{"formula": "Ir(111)/MgTiO3(10−14)", "xc": "ML-r²SCAN+rVV10 with HSE06 band edges", "electron barrier [eV]": 1.64}
{"formula": "Tl(0001)/Nb2O5(110)", "xc": "ML-r²SCAN+rVV10 with HSE06 band edges", "electron barrier [eV]": 0.93}
{"formula": "NiAl(110)/BaWO4(101)", "xc": "ML-r²SCAN+rVV10 with HSE06 band edges", "electron barrier [eV]": 2.23}
{"formula": "CoAl(110)/rutile-structured TiO2(110)", "xc": "ML-r²SCAN+rVV10 with HSE06 band edges", "electron barrier [eV]": 0.36}
{"formula": "Pd(001) on Ta2O5(111) (B-type pentoxide structure)", "xc": "ML-r²SCAN+rVV10 with HSE06 band edges", "electron barrier [eV]": 1.59}
{"formula": "In(101)/TiO2-terminated SrTiO3(001)", "xc": "ML-r²SCAN+rVV10 with HSE06 band edges", "electron barrier [eV]": 0.10}
{"formula": "Rh(111)/LaScO3(100)", "xc": "ML-r²SCAN+rVV10 with HSE06 band edges", "electron barrier [eV]": 2.76}
{"formula": "Pt3Sn(111)/Y2O3(110)", "xc": "ML-r²SCAN+rVV10 with HSE06 band edges", "electron barrier [eV]": 2.93}
{"formula": "La(111)/LaOBr(001)", "xc": "ML-r²SCAN+rVV10 with HSE06 band edges", "electron barrier [eV]": 0.67}
{"formula": "Bi(0001)/TeO2(101)", "xc": "ML-r²SCAN+rVV10 with HSE06 band edges", "electron barrier [eV]": 1.50}
{"formula": "TiAl(101)/LaPO4(010)", "xc": "ML-r²SCAN+rVV10 with HSE06 band edges", "electron barrier [eV]": 2.77}
{"formula": "Ir(001)/LaAlO3(10−10)", "xc": "ML-r²SCAN+rVV10 with HSE06 band edges", "electron barrier [eV]": 2.57}
{"formula": "K(110)/NaF(110)", "xc": "ML-r²SCAN+rVV10 with HSE06 band edges", "electron barrier [eV]": 1.56}
{"formula": "AgMg(110) on BeAl2O4(100) (olivine structure)", "xc": "ML-r²SCAN+rVV10 with HSE06 band edges", "electron barrier [eV]": 4.19}
{"formula": "Cd(0001)/Mg2SiO4(100)", "xc": "ML-r²SCAN+rVV10 with HSE06 band edges", "electron barrier [eV]": 3.17}
{"formula": "Rh(001)/MgAl2O4(001)", "xc": "ML-r²SCAN+rVV10 with HSE06 band edges", "electron barrier [eV]": 3.58}
{"formula": "Ni(001)/AlF3(11−20)", "xc": "ML-r²SCAN+rVV10 with HSE06 band edges", "electron barrier [eV]": 2.18}
{"formula": "Ir(111) on BeO(11−20) (wurtzite structure)", "xc": "ML-r²SCAN+rVV10 with HSE06 band edges", "electron barrier [eV]": 5.76}
{"formula": "In(101)/KBr(001)", "xc": "ML-r²SCAN+rVV10 with HSE06 band edges", "electron barrier [eV]": 2.29}
{"formula": "Pt3Sn(111)/LiAlO2(100)", "xc": "ML-r²SCAN+rVV10 with HSE06 band edges", "electron barrier [eV]": 3.02}
{"formula": "CuAu(101)/BeO(11−20)", "xc": "ML-r²SCAN+rVV10 with HSE06 band edges", "electron barrier [eV]": 5.47}
{"formula": "Ir(111)/YF3(001)", "xc": "ML-r²SCAN+rVV10 with HSE06 band edges", "electron barrier [eV]": 5.06}
{"formula": "Ir(111)/ZnO(11−20)", "xc": "ML-r²SCAN+rVV10 with HSE06 band edges", "electron barrier [eV]": 0.43}
{"formula": "Pb(001) on SiO2(001) (α-cristobalite structure)", "xc": "ML-r²SCAN+rVV10 with HSE06 band edges", "electron barrier [eV]": 3.25}
{"formula": "CuPd(110)/PbWO4(101)", "xc": "ML-r²SCAN+rVV10 with HSE06 band edges", "electron barrier [eV]": 2.25}
{"formula": "Pd(111)/B2O3(01−11)", "xc": "ML-r²SCAN+rVV10 with HSE06 band edges", "electron barrier [eV]": 3.77}
{"formula": "K(110)/MgF2(110)", "xc": "ML-r²SCAN+rVV10 with HSE06 band edges", "electron barrier [eV]": 1.26}
{"formula": "In(101)/BaO(110)", "xc": "ML-r²SCAN+rVV10 with HSE06 band edges", "electron barrier [eV]": 0.39}
{"formula": "Rh(111) on YTaO4(010) (M′-fergusonite structure)", "xc": "ML-r²SCAN+rVV10 with HSE06 band edges", "electron barrier [eV]": 1.51}
{"formula": "Pd(111)/YTaO4(010)", "xc": "ML-r²SCAN+rVV10 with HSE06 band edges", "electron barrier [eV]": 1.75}
{"formula": "CuPd(110) on Mg2SiO4(100) (olivine structure)", "xc": "ML-r²SCAN+rVV10 with HSE06 band edges", "electron barrier [eV]": 3.84}
{"formula": "Co(0001)/CaTiO3(001)", "xc": "ML-r²SCAN+rVV10 with HSE06 band edges", "electron barrier [eV]": 0.19}